Rough figures, taken from calculations and perturbed at random.

We report the approximate HSE06 with spin–orbit coupling valence band offset E_v(first layer) − E_v(second layer) for the InGaP (43.75% In)–In0.3125Ga0.6875As0.625P0.375 heterointerface grown on GaAs(001) as -0.46 eV.
As for the Si–SiGe (25% Ge) heterointerface grown on Si(001), the valence band offset E_v(first layer) − E_v(second layer) with approximate HSE06 with spin–orbit coupling comes out at -0.06 eV.
Going by approximate HSE06 with spin–orbit coupling, the valence band offset E_v(first layer) − E_v(second layer) for GaAs/GaAs0.75Sb0.25 on AlAs0.9375P0.0625(001) should be about -0.62 eV.
For the GaSb–In0.0625Al0.9375P0.125Sb0.875 heterointerface grown on GaSb(001), we find the approximate HSE06 with spin–orbit coupling valence band offset E_v(first layer) − E_v(second layer) to be about 0.5 eV.
With approximate HSE06 with spin–orbit coupling, the valence band offset E_v(first layer) − E_v(second layer) for the Si0.5Ge0.375Sn0.125–SiGe (50% Ge) heterointerface grown on Si0.5Ge0.5(001) is about 0.1 eV.
The entry for the InAsSb (6.25% Sb)–GaSb heterointerface grown on InAs0.8125Sb0.1875(001) records the approximate HSE06 with spin–orbit coupling valence band offset E_v(first layer) − E_v(second layer) as about -0.28 eV.
Using approximate HSE06 with spin–orbit coupling, we find that the valence band offset E_v(first layer) − E_v(second layer) for the InAlAs (18.75% In)–InGaP (62.5% In) heterointerface grown on GaAs(110) is about 0.07 eV.
Based on approximate dielectric-dependent hybrid with spin–orbit coupling, the valence band offset E_v(first layer) − E_v(second layer) for the SrZr0.25Ti0.75O3–Na0.5Ag0.5NbO3 heterointerface grown on NdGaO3(001) is estimated at about -0.89 eV.
If you need the valence band offset E_v(first layer) − E_v(second layer) for the Sr0.5Pb0.5SnO3–LaAl0.5Sc0.5O3 heterointerface grown on PrScO3(001), approximate dielectric-dependent hybrid with spin–orbit coupling gives about 0.57 eV.
When the Ba0.5Pb0.5HfO3–LaScO3 heterointerface grown on Ba0.5Pb0.5HfO3(001) is treated with approximate dielectric-dependent hybrid with spin–orbit coupling, the valence band offset E_v(first layer) − E_v(second layer) is 0.26 eV.
The approximate dielectric-dependent hybrid with spin–orbit coupling data give the valence band offset E_v(first layer) − E_v(second layer) for the β-(Al0.375Ga0.625)2O3–β-(Al0.625Ga0.375)2O3 heterointerface grown on β-Al1.25Ga0.75O3(−201) (remark: this method failed a lab check: barrier for holes) as 0.25 eV.
Note on the β-Al1.5In0.25Ga0.25O3–β-(Al0.25Ga0.75)2O3 heterointerface grown on β-Al1.5In0.25Ga0.25O3(001) (remark: this method failed a lab check: barrier for holes): valence band offset E_v(first layer) − E_v(second layer) with approximate dielectric-dependent hybrid with spin–orbit coupling is -0.3 eV.
Our approximate HSE06 with spin–orbit coupling estimate of the valence band offset E_v(first layer) − E_v(second layer) for the InAs–AlPSb (81.25% Sb) heterointerface grown on InAs(001) is -0.3 eV.
This section concerns In0.1875Al0.5625Ga0.25As0.9375Sb0.0625/Ge on Ge(110), whose valence band offset E_v(first layer) − E_v(second layer) in approximate HSE06 with spin–orbit coupling is about -0.77 eV.
At the approximate HSE06 with spin–orbit coupling level, the valence band offset E_v(first layer) − E_v(second layer) for the ZnSeTe (25% Te)–ZnSe heterointerface grown on ZnSe(001) is about 0.7 eV.
